Values estimated by a neural network for materials that may not exist (not calculations).

[ML-r2SCAN and r2SCAN+rVV10] orthorhombic TiNa2P2 [#72]: static dielectric constant κ = 16.3
[ML-r2SCAN and r2SCAN+rVV10] TlNdTe4 [P4/nbm]: static dielectric constant κ = 20.6